A selenium substitutional on antimony in potassium antimonide KSb (P21/c) was studied in ML-HSE06 (remark: further charges may be stable), where its transition level above valence band (+1/0) equals 0.6 eV.